Surrogate-model predictions

ML-predicted DFT-HSE06 predicts that B_Ga–Fe_Ga in monoclinic gallium(III) oxide has a binding energy (positive if they attract) (B_Ga(+1) + Fe_Ga(+1) → B_Ga–Fe_Ga(+2)) of -0.01 eV. surrogate DFT-HSE06 gives B_Ga–Sr_Ga in gallium(III) nitride a binding energy (positive if they attract) (Fermi level at the valence band's top) of 1.03 eV. ML-DFT-HSE06 gives Cl on O's site next to interstitial H in Si2N2O (Cmc21) a binding energy (positive if they attract) (Cl_O(+1) + H_i(+1) → Cl_O–H_i(+2)) of -0.44 eV. ML-estimated DFT-HSE06 gives Al_Ga–K_Ga in gallium(III) arsenide a binding energy (positive if they attract) (Al_Ga(0) + K_Ga(-2) → Al_Ga–K_Ga(-2)) of 0.08 eV.